## PaAg₃B₂ in Cmmm, #65
ML-r²SCAN results
Young's modulus: 159 GPa

## Ga₁₃O₂₀ in I2₁2₁2₁, #24
ML-r²SCAN results
Young's modulus: 194 GPa

## ScIn₅ in P6̄2m, #189
ML-r²SCAN results
Young's modulus: 31 GPa

## As2Pt7AlSb3 in I-4m2
ML-r²SCAN results
Young's modulus: 126 GPa